Estimates only: a machine-learned model predicted what each named method would give, and no value below is a calculation or measurement. Some random noise has been added.

The segregation energy (minimum dopant energy over interface sites minus its energy within the semiconductor) that estimated r²SCAN assigns to the Ca0.8Ge0.2O1.2/SiGe(100) interface with the Co_i defect (remark: an idealized interface; a learned potential made the glass) is about 0.11 eV.
We consider Ge on a host lattice site at the interface of Si(100) with an overlayer of Ni3Ge (remark: an idealized interface), for which the estimated r²SCAN dopant segregation energy is about 0.2 eV.
For reference, the estimated r²SCAN solute segregation energy (energy with the dopant at its preferred interface site less that with it in the semiconductor) for V3Sn (relaxed from COD 1540204) on Si(110) with one Pt atom in an interstitial position at the interface (remark: an idealized interface) is -2.1 eV.
In estimated HSE06, the binding energy (positive if they attract) (between neutral defects) associated with Ru on Ge's site next to Sb on Si's site in zinc-blende SiGe (F-43m, an ordered alloy) is 1.3 eV.
If estimated r²SCAN is used for substitutional As on the Ge site at the interface that Ge(110) forms with VNi3 (remark: an idealized interface), the resulting segregation energy is -1.27 eV.
Modelling the interface between Re(0001) and wurtzite-structured AlN(11-20) containing H at 0.38 monolayer coverage (remark: this method failed its lab check) with estimated r2SCAN+rVV10, one finds that the work of adhesion (energy per area to part the interface into relaxed surfaces, leaving the impurity where the energy is lower) is 2.0 J m-2.
This section concerns the Cd(0001)/rock salt-structured ZrC(001) boundary decorated with 8.1e14 atoms/cm² of P (remark: this method has passed no lab check, and failed one on pairs that react), whose relaxed work of separation (cost per unit area of detaching the film, with the impurity on the more favourable face) in estimated r2SCAN+rVV10 is about 0.4 J m-2.
Question: For the K(110)/TaN(110) (rock salt type) interface with an amount of O equivalent to 1.83 ML (remark: this method has passed no lab check, and failed one on pairs that react), what is the interfacial work of separation in estimated r2SCAN+rVV10? Answer: about 1.68 J m-2.
With exchange and correlation described by estimated HSE06, the binding energy of the complex (neutral pair from neutral constituents, energy cost of separating the pair) for the O_{Te}–Ni_{i} pair in zinc-blende ZnTe is about 0.9 eV.
The estimated r²SCAN prediction for the relaxed work of separation (impurity left on the energetically preferred surface) of Al-terminated 211 MAX-structured V2AlC(0001) coated with Bi(0001), with 13.1 Mn atoms per square nanometre at the boundary (remark: not checked against measurements) is 2.1 J m-2.
Based on estimated r²SCAN, the interface segregation energy for an interface between Y5Ge3 and Si(111) containing Sb substituting for Si (remark: an idealized interface) is estimated at -1.4 eV.
Going by estimated r²SCAN, the dopant segregation energy (positive if the dopant prefers the semiconductor interior to every interface site) for one As atom in place of a host Ge atom at the plane of contact between Ti5Si3 and Ge(110) (remark: an idealized interface) should be about -1.4 eV.
